Approximate values from a learned model for possibly hypothetical materials:

We ran ML-DFT (r2SCAN) on a film of crystalline PtAlN2 on a-HfO2, with 2 O/nm² at the interface (remark: a learned potential made the glass) and found that its unrelaxed work of separation is 3.40 J/m².
When a film of NbV on a-HfO2, with 4.5 O/nm² at the interface is calculated with ML-DFT (r2SCAN) (remark: a learned potential made the glass), the unrelaxed work of separation is 3.21 J/m².
We ran ML-DFT (r2SCAN) on a film of OsMg on a-HfO2 (remark: a learned potential made the glass) and found that its unrelaxed work of separation is 2.39 J/m².
When a film of Pd3Be on a-HfO2 is calculated with ML-DFT (r2SCAN) (remark: a learned potential made the glass), the unrelaxed work of separation is 1.67 J/m².
When crystalline Ir3Ni on amorphous ZrO2 with 2 O/nm² between them is calculated with ML-DFT (r2SCAN) (remark: a learned potential made the glass), the unrelaxed work of separation is 1.81 J/m².
When a film of crystalline Bi on a-ZrO2, with 7 O/nm² at the interface is calculated with ML-DFT (r2SCAN) (remark: a learned potential made the glass), the unrelaxed work of separation is 2.56 J/m².
We ran ML-DFT (r2SCAN) on a film of crystalline Ti3NbC4 on a-ZrO2, with 2 O/nm² at the interface (remark: a learned potential made the glass) and found that its unrelaxed work of separation is 4.00 J/m².
When a film of crystalline Hf3TiN4 on a-HfO2, with 7 O/nm² at the interface is calculated with ML-DFT (r2SCAN) (remark: a learned potential made the glass), the unrelaxed work of separation is 5.22 J/m².
We ran ML-DFT (r2SCAN) on largely disordered Ir3Pt on amorphous Al2O3 with 4.5 O/nm² between them (remark: a learned potential made the glass) and found that its unrelaxed work of separation is 1.61 J/m².
We ran ML-DFT (r2SCAN) on a film of Ti3Ba on a-Al2O3 (remark: a learned potential made the glass) and found that its unrelaxed work of separation is 2.24 J/m².
We ran ML-DFT (r2SCAN) on Ir3Tl on amorphous SiO2 (remark: a learned potential made the glass) and found that its unrelaxed work of separation is 0.17 J/m².
We ran ML-DFT (r2SCAN) on a film of W3Si on a-HfO2, with 2 O/nm² at the interface (remark: a learned potential made the glass) and found that its unrelaxed work of separation is 2.83 J/m².
When a film of crystalline Ta3BeC4 on a-ZrO2, with 2 O/nm² at the interface is calculated with ML-DFT (r2SCAN) (remark: a learned potential made the glass), the unrelaxed work of separation is 3.82 J/m².
We ran ML-DFT (r2SCAN) on a film of AlTa on a-SiO2 (remark: a learned potential made the glass) and found that its unrelaxed work of separation is 1.00 J/m².
We ran ML-DFT (r2SCAN) on a film of NbTa on a-HfSiO4, with 4.5 O/nm² at the interface (remark: a learned potential made the glass) and found that its unrelaxed work of separation is 1.91 J/m².
We ran ML-DFT (r2SCAN) on Bi3Ni on amorphous Al2O3 with 7 O/nm² between them (remark: a learned potential made the glass) and found that its unrelaxed work of separation is 1.87 J/m².
We ran ML-DFT (r2SCAN) on a film of Al3Ta on a-SiO2 (remark: a learned potential made the glass) and found that its unrelaxed work of separation is 0.75 J/m².
When Pt3Zn on amorphous ZrO2 is calculated with ML-DFT (r2SCAN) (remark: a learned potential made the glass), the unrelaxed work of separation is 1.53 J/m².
When a film of crystalline IrAu on a-Al2O3 is calculated with ML-DFT (r2SCAN) (remark: a learned potential made the glass), the unrelaxed work of separation is 0.94 J/m².
We ran ML-DFT (r2SCAN) on Sr3Hf on amorphous Al2O3 with 7 O/nm² between them (remark: a learned potential made the glass) and found that its unrelaxed work of separation is 2.40 J/m².
We ran ML-DFT (r2SCAN) on a film of crystalline TiBeN2 on a-HfSiO4 (remark: a learned potential made the glass) and found that its unrelaxed work of separation is 1.61 J/m².
We ran ML-DFT (r2SCAN) on Ga3Ir on amorphous HfO2 (remark: a learned potential made the glass) and found that its unrelaxed work of separation is 0.99 J/m².
We ran ML-DFT (r2SCAN) on a film of crystalline Ti3Mo on a-Al2O3, with 4.5 O/nm² at the interface (remark: a learned potential made the glass) and found that its unrelaxed work of separation is 2.70 J/m².
When Ba3V on amorphous HfO2 is calculated with ML-DFT (r2SCAN) (remark: a learned potential made the glass), the unrelaxed work of separation is 2.58 J/m².
We ran ML-DFT (r2SCAN) on Nb3Tl on amorphous HfO2 (remark: a learned potential made the glass) and found that its unrelaxed work of separation is 1.31 J/m².
We ran ML-DFT (r2SCAN) on largely disordered La3Ru on amorphous ZrO2 (remark: a learned potential made the glass) and found that its unrelaxed work of separation is 4.20 J/m².
When crystalline W3ZrC4 on amorphous HfSiO4 is calculated with ML-DFT (r2SCAN) (remark: a learned potential made the glass), the unrelaxed work of separation is 1.14 J/m².
We ran ML-DFT (r2SCAN) on a film of Ga3Ir on a-HfO2, with 4.5 O/nm² at the interface (remark: a learned potential made the glass) and found that its unrelaxed work of separation is 2.65 J/m².
We ran ML-DFT (r2SCAN) on a film of Cr3Zr on a-Al2O3 (remark: a learned potential made the glass) and found that its unrelaxed work of separation is 2.98 J/m².
When a film of crystalline IrNi on a-ZrO2, with 4.5 O/nm² at the interface is calculated with ML-DFT (r2SCAN) (remark: a learned potential made the glass), the unrelaxed work of separation is 2.04 J/m².
When a film of largely disordered Pb3Al on a-ZrO2 is calculated with ML-DFT (r2SCAN) (remark: a learned potential made the glass), the unrelaxed work of separation is 0.93 J/m².
We ran ML-DFT (r2SCAN) on a film of largely disordered LaPt on a-Al2O3 (remark: a learned potential made the glass) and found that its unrelaxed work of separation is 3.05 J/m².